Surrogate-model predictions

monoclinic HfO2 (P21/c), interstitial Be next to interstitial Co by ML-HSE06 (remark: shallow levels aren't counted) => +4/+3 thermodynamic level (from VBM) 2.19 eV
MoS2, Ru(i)(+1), bulk 2H by ML-estimated HSE06 => kinetic barrier to long-range diffusion 1.29 eV
AlN, Se_N with a neighbouring V_N with charge -2, wurtzite by ML-predicted r2SCAN => rate-limiting migration barrier 4.93 eV
tetragonal ZrO2, +1 state of interstitial Au atoms by estimated r2SCAN => migration barrier 1.55 eV
alpha-Al2O3 (R-3c), Al vacancy and a single C atom replacing O side by side by ML-predicted HSE06 (remark: shallow levels aren't counted) => thermodynamic charge transition level (-3/-4) from the valence band 5.44 eV
BAs (F-43m), Hf interstitial with charge +2, zinc-blende by estimated r2SCAN => migration barrier 2.39 eV
wurtzite BeO, 1NN complex of an interstitial K atom with the Si-on-Be substitution by ML-predicted HSE06 (remark: shallow levels aren't counted) => energy of the -2/-3 transition above the valence band top 8.52 eV
GaN (P63mc), Re interstitial in the +1 charge state, wurtzite by ML-r2SCAN => kinetic barrier to long-range diffusion 1.59 eV